Properties predicted by machine learning (not calculations)

When CsNdTa2O7 (Pmc21) is calculated with ML-DFT-r2SCAN, the effective mass of electrons is 0.72 m_e.